Wherever a method is named below, the value is a machine-learned estimate of what it would give, not a calculation or measurement. Some random noise has been added.

In the case of Zn on a host lattice site next to substitutional Ti in Si, the binding energy (cost of moving the two defects far apart, all species neutral) from ML-predicted HSE06 is 0.95 eV.
Using ML-predicted r2SCAN, we find that the interface segregation energy (lowest-energy interface site minus semiconductor bulk site) for V3Ge on Si(001) with the Mo_i defect at the interface (remark: an idealized interface) is -2.6 eV.
Modelling Br at a site normally held by S as a nearest neighbour of Y at a site normally held by W in WS2 (P63/mmc) with ML-predicted HSE06, one finds that the pair dissociation energy (energy needed to split the neutral pair into isolated neutral defects) is 1.8 eV.
We report the ML-predicted r2SCAN interface segregation energy for a single Cu interstitial at the junction of amorphous Si0.6Ca0.4O1.16N0.29 and SiGe(001) (remark: an idealized interface; a learned potential made the glass) as -1.5 eV.
ML-predicted r2SCAN solute segregation energy (energy with the dopant at its preferred interface site less that with it in the semiconductor) for a single Co interstitial at the boundary between SiGe(110) and a film of Zr5Ge3 (remark: an idealized interface): -1.6 eV.
Property: bulk-to-interface segregation energy; system: Ga at a site normally held by Si sitting between the AuCu (relaxed from COD 9004223) film and the SiGe(110) surface (remark: an idealized interface); ML-predicted r2SCAN value: -1.1 eV.
ML-predicted HSE06 predicts the binding energy (energy released when two neutral defects form a neutral pair) for anatase TiO2 containing the Ru-on-Ti substitution and one La atom in place of a host Ti atom as nearest neighbours to be 0.82 eV.
Note on a single Be atom replacing Sr adjacent to the Zr_i defect in SrTiO3: association energy (energy released on pairing, with all species neutral) with ML-predicted HSE06 is 3.75 eV.
Estimated defect-pair binding energy (all species neutral, positive for attraction) for substitutional Cu and the H interstitial on neighbouring sites in Si (ML-predicted HSE06): about 1.76 eV.
Entry for Ag(001) deposited over O at 1/4 monolayer coverage on rock salt-type HfC(001) (remark: not checked against measurements): ML-predicted r2SCAN film-substrate work of separation (including relaxation, with the impurity remaining on the surface where it is more stable) = 0.6 J/m2.
Note on a defect pair in CdTe (F-43m) with the Co_Cd substitutional defect next to substitutional Se on the Te site (remark: all defects neutral): defect-defect binding energy with ML-predicted HSE06 is 0.1 eV.
Estimated relaxed interfacial work of separation for a film of W(110) on NaF(001) (rock salt structure) with F at an areal density of 7.2 nm^-2 at the interface (remark: this method failed a lab check: a work of adhesion's change between two substrates) (ML-predicted r2SCAN+rVV10): 0.4 J/m².
